{"formula": "a-Si20.3Zr10.3Ti2.7O66.7", "xc": "ML-r2SCAN+rVV10", "remark": "a learned potential made the glass", "formation energy relative to the pure elements [eV/atom]": -3.18}
{"formula": "a-Sn14.6Si11.6W3.7Zn3.3O66.8", "xc": "ML-r2SCAN+rVV10", "remark": "a learned potential made the glass", "formation energy relative to the pure elements [eV/atom]": -2.18}